crystal; symmetry; system; functional; remark; result
InAs/InP0.5625Sb0.4375 on InP(110); -; -; ML-HSE06 + SOC; this method failed a lab check; CBO (InP0.5625Sb0.4375 − InAs) 0.5 eV
Tb-Zn-Sn compound TbZn2Sn2; P4/nmm; (001) facet; ML-r2SCAN; -; work function φ 4.3 eV